formula, space group, case, method, remark, result
boron arsenide, R3m, H interstitial (H(i)), "an ML model of the study of a defect (r²SCAN, against HSE06's band edges)", further charges may be stable, "defect formation energy E_f (EF at midgap, most favorable chemical potentials) 2.89 eV"
Sc7In7Fe2O24, Cc, "O monovacancy (VO), growth conditions giving the lowest defect formation energy", ML-r²SCAN with HSE06 band edges, further charges may be stable, formation energy ΔEf with the Fermi level at the center of the bandgap 0.89 eV
Ba3(BO3)As, P63/mmc, "N at the O position (NO), growth conditions giving the lowest defect formation energy", ML-r²SCAN with HSE06 band edges, further charges may be stable, formation energy ΔEf with the Fermi level at the center of the bandgap 0.79 eV
hafnium silicate, P-1, "Si on the Hf site (SiHf), growth conditions giving the lowest defect formation energy", ML-r²SCAN with HSE06 band edges, further charges may be stable, formation energy ΔEf with the Fermi level at the center of the bandgap 3.34 eV
BiSc3S6, R3, "Sn on Bi's site, in the growth that favours it most", ML-r²SCAN with HSE06 band edges, further charges may be stable, formation energy ΔEf with the Fermi level at the center of the bandgap 0.22 eV
Ca2PtPbO6, P21/c, "Cu at the Ca position (CuCa), growth conditions giving the lowest defect formation energy", ML-r²SCAN with HSE06 band edges, further charges may be stable, formation energy ΔEf with the Fermi level at the center of the bandgap 1.12 eV
HgCd2S3, Cc, "N at the Cd position (NCd), growth conditions giving the lowest defect formation energy", ML-r²SCAN+rVV10 with HSE06 band edges, further charges may be stable, formation energy ΔEf with the Fermi level at the center of the bandgap 3.52 eV
aluminum vanadate, P-421m, Fe at the Al position (Fe(Al)), "an ML model of the study of a defect (r²SCAN+rVV10, against HSE06's band edges, with one trapped carrier's self-interaction removed)", further charges may be stable, "defect formation energy E_f (EF at midgap, most favorable chemical potentials) 0.27 eV"
HgCd2Te3, Cmc21, "Li at the Cd position (LiCd), growth conditions giving the lowest defect formation energy", ML-r²SCAN+rVV10 with HSE06 band edges, further charges may be stable, formation energy ΔEf with the Fermi level at the center of the bandgap 0.22 eV
ScPO4, I41/amd, interstitial B, "an ML model of the study of a defect (r²SCAN, against HSE06's band edges)", further charges may be stable, "defect formation energy E_f (EF at midgap, most favorable chemical potentials) 3.83 eV"
RuAs2O7, C2/c, "Mo at the As position (MoAs), growth conditions giving the lowest defect formation energy", ML-r²SCAN with HSE06 band edges, further charges may be stable, formation energy ΔEf with the Fermi level at the center of the bandgap 0.41 eV
ordered ZrSe0.5S1.5, C2/m, "As at the S position (AsS), growth conditions giving the lowest defect formation energy", ML-r²SCAN+rVV10 with HSE06 band edges, further charges may be stable, formation energy ΔEf with the Fermi level at the center of the bandgap 1.45 eV